# Properties predicted by machine learning for real and hypothetical materials (not calculations)

[an ML model of a dielectric-dependent hybrid + spin-orbit coupling] SrHfO₃/CaHfₓGe₁₋ₓO₃ (x = 0.75) heterostructure, strained to KNbO₃ (001) (remark: this method failed a lab check): electron barrier from the first layer into the second = 0.26 eV
[ML-r2SCAN+rVV10 with HSE06 band edges] Cu(111) on LiYF4(101) (scheelite structure): electron barrier = 4.34 eV